Predictions of a model fitted to DFT for real and hypothetical materials (not simulated directly):

crystal & space group & functional & static dielectric constant \\
\hline
RbGa2NbO6 & R-3 & ML-PBE0 & 11.9 \\
Ba$_2$Mg$_2$Al$_2$TeO$_{10}$ & Cmce, No. 64 & ML-DFT-r2SCAN & 11.4 \\
Fe$_{11}$O$_{15}$As & P1, No. 1 & ML-DFT-r2SCAN & 16.9 \\
ZnTiGeO$_5$ & Pnma, No. 62 & ML-DFT-r2SCAN & 16.2 \\